Calculated results with some random noise added

| formula | space group | case | theory | remark | result |
|---|---|---|---|---|---|
| YF3 | - | Fe_int, q = 0, orthorhombic, unpaired electrons: 2 | approximate r2SCAN | The lowest form's or the saddle's largest moves, in the smaller cell and then in HSE06, add up to over 0.8 Å, so HSE06's value is less sure | migration barrier (along [0 1 0]) 0.09 eV |
| diamond | - | nearest-neighbour pair of the C monovacancy and Sn occupying one C site | approximate HSE06 | - | binding energy for E_F pinned at the valence band's top 9.26 eV |
| alpha-SnO | P4/nmm | nearest-neighbour pair of H at an interstitial site and a single Na atom replacing Sn | approximate HSE06 | - | binding energy in the neutral charge state 1.47 eV |
| 4H-SiC | - | N substituting for C and the Ti_Si substitutional defect on neighbouring sites | approximate HSE06 | - | association energy for N_C(+1) + Ti_Si(0) → N_C–Ti_Si(+1) 0.63 eV |
| theta-Al2O3 | - | single Ga atom replacing Al as a nearest neighbour of F on the O sublattice | approximate HSE06 | - | binding energy (positive if they attract) (F_O(+1) + Ga_Al(0) → F_O–Ga_Al(+1)) 0.39 eV |
| quartz (SiO2) | P3221 | substitutional N on the O site with N occupying one O site as its nearest neighbour | approximate HSE06 | the host may rearrange around N_O–N_O(+2) | energy of the +2/+1 transition above the valence band top 0.57 eV |
| diamond cubic Si | - | carbon interstitial beside zinc in place of one silicon atom | approximate HSE06 | Zn_Si–C_i can rearrange into a lower defect | binding energy (positive if they attract) (Zn_Si(-1) + C_i(0) → Zn_Si–C_i(-1)) 1.38 eV |
| germanium | - | arsenic in place of one germanium atom paired with silicon substituting for germanium | approximate HSE06 | - | pair binding energy at total charge +1 -0.11 eV |
| zinc-blende InP | - | N in place of one P atom paired with a V_P vacancy | approximate HSE06 | - | transition level above valence band (+3/+1) 0.03 eV |
| zinc-blende GaP | - | complex of a Si atom occupying a Ga site and a V_Ga vacancy | approximate HSE06 | Si_Ga–v_Ga can rearrange into a lower defect; v_Ga can rearrange into a lower defect | binding energy (positive if they attract) (Si_Ga(+1) + v_Ga(-3) → Si_Ga–v_Ga(-2)) 1 eV |
| bixbyite In2O3 | - | nearest-neighbour configuration of the Si_In substitutional defect and a single C atom replacing O | approximate HSE06 | the host may rearrange around C_O–Si_In(+7); C_O–Si_In(+7) may not be converged; C_O(+6) may not be converged | binding energy of the pair in charge state +7 -0.01 eV |
| C-type Y2O3 | - | Si atom occupying an Y site paired with a H_i interstitial | approximate HSE06 | - | binding energy (positive if they attract) (Si_Y(+1) + H_i(+1) → Si_Y–H_i(+2)) 0.35 eV |